- NiCu5Pt2 (P4/mmm): ML-DFT (r2SCAN) permittivity at 633 nm (ε2) 19.8
- Cu2InTe3 (Cm): ML-r2SCAN+rVV10 net moment 0.000 μB per atom
- In2AlAs3 (I-4m2), absolute temperature 300 K: ML-r2SCAN+rVV10 lattice thermal conductivity (c) 14.7 W/(m K)
- BaNiGe7Pd2Ru (R3m): ML-DFT (r2SCAN) elastic constant (C33) 153 GPa
- K3AlAs2 (C2/c), Al-site vacancy (V_{Al}), at the chemical potential limit most favorable to the defect: ML-r2SCAN+rVV10 with HSE06 band edges (remark: further charges may be stable) formation energy with Fermi level at valence band top (charge +1) 0.57 eV
- IrZnSi (Amm2): ML-DFT (r2SCAN) colour CIELAB (L*) 71.0
- Rb2CaThO4 (P2/m): ML-r2SCAN + spin-orbit coupling valence spin splitting 0.00 meV
- Pb(SeCN)Cl (Pnma): ML-DFT (r2SCAN) hole mass (along c) 1.27 m_e